Estimates for ideal, clean interfaces

tetragonal V3B2(100)/hexagonal V2AlC(0001) interface; surrogate r²SCAN+rVV10; work of separation: 5.21 J/m²
cubic YH2(111)/wurtz-stannite Cu2HgSiS4(010) interface; surrogate r²SCAN+rVV10 (remark: this method failed a lab check: work of separation); work of separation: 1.42 J/m²
cubic Pd3Sn(111)/tetragonal Ba2SnO4(001) interface; surrogate r²SCAN+rVV10 (remark: this method failed a lab check: work of separation); work of separation: 0.72 J/m²
hexagonal Sc5Si3(0001)/rhombohedral Bi2Te3(0001) interface; surrogate r²SCAN+rVV10 (remark: this method failed a lab check: work of separation); work of separation: 2.08 J/m²
fcc Pt(100)/aragonite-type NdBO3(101) interface; surrogate r²SCAN+rVV10 (remark: this method failed a lab check: work of separation); work of separation: 1.06 J/m²
Pt3Sn(111) coating on Ti-ended Ti2SC(0001); surrogate r²SCAN+rVV10 (remark: this method has passed no lab check, and failed one on pairs that react); work of separation: 4.9 J/m²
P63/mmc Hf2S(0001) on Fm-3m Ca(111); surrogate r²SCAN+rVV10; work of separation: 2.54 J/m²
L10 NbIr(101)/tetragonal CuAu(101) interface; surrogate r²SCAN+rVV10; work of separation: 3.2 J/m²